amorphous La0.5Ga0.44Ta0.06O1.56 was studied in ML-r2SCAN (remark: a learned potential made the glass), where its formation energy equals -2.99 eV per atom.

amorphous As37Sb9Ge10S29Se15 was studied in ML-r2SCAN+D3 (remark: a learned potential made the glass), where its formation energy equals -0.07 eV per atom.

Within ML-r2SCAN, amorphous As51Se49 oxide (remark: a learned potential made the glass) is found to have a formation energy of -1.61 eV per atom.

amorphous Si23Ga9Sb5Se63 was studied in ML-r2SCAN+D3 (remark: a learned potential made the glass), where its formation energy equals -0.40 eV per atom.